Neural-network predictions for materials that may not exist (not simulated directly):

[ML-r2SCAN meta-GGA] 71.6SiO₂-13.6La₂O₃-14.8ZrO₂ glass (mol%) (remark: a learned potential made the glass): static dielectric constant = 10
[ML-r2SCAN meta-GGA] GdLa₂(101̄3) surface (space group P6₃/mmc): surface energy = 0.8 J/m2
[ML-r2SCAN with HSE06 band edges] niobium-germanium deposited on germanium(110) (remark: this method failed a lab check): electron barrier = 0.5 eV
[ML-r2SCAN+rVV10 with HSE06 band edges] antimony(011̄2) contact to 1L platinum ditelluride (remark: this method failed a lab check): electron barrier = 0.6 eV